compound & space group & case & method & remark & result \\
\hline
a-Al$_{17.8}$Si$_{15.6}$Ti$_{2.9}$O$_{63.7}$ & - & - & ML-DFT-r2SCAN & a learned potential made the glass & estimated gap with tail states 3.18 eV \\
double perovskite NaLaMgTeO$_6$ & - & - & ML-DFT-r2SCAN & - & hole mass 3.3 m_e \\
Ba2Sr2Co8V7MoO32 & P1 & - & ML-r2SCAN+U & - & bulk modulus 92 GPa \\
CsHgAmSe3 & Cmcm & (151) surface & ML-r2SCAN+rVV10 & - & work function 4.24 eV \\
a-Nb$_{15.3}$Y$_{7.8}$La$_{7.1}$Bi$_{3.7}$O$_{66.1}$ & - & - & ML-DFT-r2SCAN & a learned potential made the glass & static dielectric constant 23.2 \\
BaSrZnPtO$_6$ & P2$_1$/c & - & ML-DFT-r2SCAN & - & energy of formation -1.78 eV/atom \\
Y$_4$S$_5$ & Pbam & - & ML-DFT-HSE06 & - & estimated band gap 0.00 eV \\
Ba$_3$Al$_4$O$_9$ & P$\bar{1}$ & at T = 300 K & ML-DFT-r2SCAN & - & isotopically pure lattice thermal conductivity 2.74 W/(m K) \\
Al$_4$GaC$_2$ & Cmcm & - & ML-DFT-r2SCAN & - & phonon-limited resistivity at 300 K 23.9 μΩ cm \\
a-Ti–Hf–O–N (29.1 at.% Ti, 7.7 at.% Hf, 42.3 at.% O and 20.9 at.% N) & - & - & ML-r2SCAN with HSE06's shift & a learned potential made the glass; this method failed a lab check & estimated Tauc gap 3.13 eV \\
ZrRu on 4H-SiC(000-1) & - & - & ML-DFT-r2SCAN & - & interface energy 1.96 J/m² \\
In$_{0.75}$Ga$_{0.25}$As$_{0.8125}$P$_{0.1875}$/Ga$_{0.375}$In$_{0.625}$As heterojunction, strained to InP (001) & - & - & ML-HSE06+SOC & this method failed a lab check & electron barrier from the first layer into the second -0.05 eV \\
GaSbS & C2/m & (100) surface, from the bulk band edges & ML-r2SCAN+rVV10 & - & ionization energy 5.00 eV \\
SrHfS$_3$ & Pmc2$_1$ & (102) face & ML-r2SCAN+rVV10 & - & ionization energy 5.83 eV \\
RuAl (110)/Ta$_3$N$_5$ (110) interface & - & - & ML-r2SCAN+rVV10 with HSE06 band edges & - & electron barrier 0.49 eV \\
Ni$_4$Ti$_2$O$_9$ & R3m & - & ML-DFT-r2SCAN & - & static permittivity 20.8 \\
FeTiSi metallic glass (atomic ratio Fe:Ti:Si = 61:32:7) & - & - & ML-DFT-r2SCAN & a learned potential made the glass & density 6.34 g/cm³ \\
NaSbO$_3$/BaTi$_{0.75}$Sn$_{0.25}$O$_3$ heterojunction, strained to Sr$_{0.5}$Pb$_{0.5}$SnO$_3$ (001) & - & - & an ML model of a dielectric-dependent hybrid+SOC & this method failed a lab check & hole barrier from the first layer into the second -0.44 eV \\
Pm-3m TbMg(100) on Fm-3m Cu(111), fit 3 & - & - & ML-r2SCAN+rVV10 & this method failed a lab check & work of separation 2.71 J/m² \\
Ca$_3$AlO & Pm$\bar{3}$m & - & ML-DFT-PBEsol & - & shear modulus 33.1 GPa \\
C & P6$_3$/mmc & silicon dissolved at low concentration & ML-r2SCAN+rVV10 & - & heat of solution from its element 4.62 eV \\
Li impurity in Ag at T = 550 K & - & - & ML-DFT-r2SCAN & - & free energy of segregation to grain boundaries -0.09 eV \\
Mn$_3$Mo$_2$Ru$_2$PbO$_{16}$ & P2$_1$ & - & ML-r2SCAN+U and HSE06 & - & static permittivity 20.4 \\
Sr$_2$MgWN$_4$ & Pmmn & - & ML-optB86b-vdW & - & estimated band gap 1.88 eV \\